Machine-learning estimates, not calculations

We ran ML-estimated HSE06 on magnesium at a hafnium site next to a manganese interstitial in monoclinic HfO2 and found that its binding energy of the pair in charge state -2 is 0.63 eV.

We ran surrogate HSE06 on a Sb_Si substitution beside Mg in place of one Si atom in 4H-SiC and found that its binding energy for E_F pinned at mid-gap is 0.84 eV.

We ran estimated HSE06 on a vacant N site paired with an extra, interstitial Cu atom in wurtzite GaN and found that its binding energy (attraction positive) for v_N(-1) + Cu_i(+1) → v_N–Cu_i(0) is 2.31 eV.

We ran surrogate HSE06 on interstitial Fe next to interstitial vanadium (V, which isn't a vacancy) in diamond cubic Si [Fd-3m] and found that its E<sub>bind</sub> (Fermi energy at the valence band edge, positive if bound) is -0.19 eV.

When Se on the O sublattice next to the K_Si substitutional defect in hafnon, HfSiO4 is calculated with surrogate HSE06, the equilibrium binding energy at the conduction band's bottom is 0.38 eV.

We ran ML-predicted HSE06 on the Sc_Al-Ni_i pair in α-Al2O3 and found that its complex binding energy, Sc_Al(0) + Ni_i(+1) → Sc_Al–Ni_i(+1) is 0.27 eV.

When the S_O-N_i pair in wurtzite ZnO [P63mc] is calculated with surrogate HSE06, the binding energy (positive if they attract) (S_O(0) + N_i(-1) → S_O–N_i(-1)) is -0.07 eV.

When the Mo_Ce-H_i pair in ceria (CeO2) is calculated with ML-estimated HSE06, the binding energy of the pair in charge state -1 is 0.73 eV.